Estimates for ideal, clean interfaces

Compound & Method & Remark & Ideal work of separation [J/m^2] \\
\hline
Fm-3m Au(111) on Fm-3m Rh2P(111) & ML-r2SCAN+rVV10 & - & 2.33 \\
P2$_{1}$3 CoSi(110)/Fm-3m Cs$_{2}$SnCl$_{6}$(110) junction & ML-r2SCAN+rVV10 & this method failed a lab check: work of separation & 0.45 \\